Ti33Y15Zn52 glass was studied in ML-DFT-r2SCAN (remark: a learned potential made the glass), where its mass density (ρ) equals 5.81 g/cm³.

amorphous Ti72Nb22Eu6 oxide was studied in ML-r²SCAN+rVV10 (remark: a learned potential made the glass), where its mass density (ρ) equals 4.26 g/cm³.

amorphous (SiO2)0.561(B2O3)0.22(BaO)0.134(ZnO)0.085 was studied in ML-r²SCAN+rVV10 (remark: a learned potential made the glass), where its mass density (ρ) equals 2.78 g/cm³.

amorphous Cu56B20W15Zr9 was studied in ML-DFT-r2SCAN (remark: a learned potential made the glass), where its mass density (ρ) equals 9.99 g/cm³.

Within ML-r²SCAN+rVV10, amorphous Ga14Ge30Se56 (remark: a learned potential made the glass) is found to have a mass density (ρ) of 4.70 g/cm³.

Within ML-r²SCAN+rVV10, amorphous (Ga2O3)0.218(In2O3)0.19(SnO2)0.31(ZnO)0.282 (remark: a learned potential made the glass) is found to have a mass density (ρ) of 6.15 g/cm³.

Within ML-r²SCAN+rVV10, amorphous Ge37Sb11Te52 (remark: a learned potential made the glass) is found to have a mass density (ρ) of 5.62 g/cm³.

Within ML-r²SCAN+rVV10, amorphous HfSiOxNy (Hf:Si = 66:34, O:N = 50:50) (remark: a learned potential made the glass) is found to have a mass density (ρ) of 7.82 g/cm³.

Within ML-r²SCAN+rVV10, amorphous Hf59Y41 oxide (remark: a learned potential made the glass) is found to have a mass density (ρ) of 7.78 g/cm³.

B16Co67Si10Ti7 glass was studied in ML-DFT-r2SCAN (remark: a learned potential made the glass), where its mass density (ρ) equals 7.63 g/cm³.

Within ML-r²SCAN+rVV10, amorphous Pb0.65Ge0.35O1.35 (remark: a learned potential made the glass) is found to have a mass density (ρ) of 7.14 g/cm³.

Within ML-DFT-r2SCAN, amorphous N38Nb62 (remark: a learned potential made the glass) is found to have a mass density (ρ) of 7.63 g/cm³.